Calculated results with some random noise added

Crystal; Case; Functional; (0/2−) level relative to the valence band maximum [eV]
ferroelectric orthorhombic HfO2; complex formed by yttrium replacing hafnium and yttrium replacing hafnium; approximate HSE; 0.61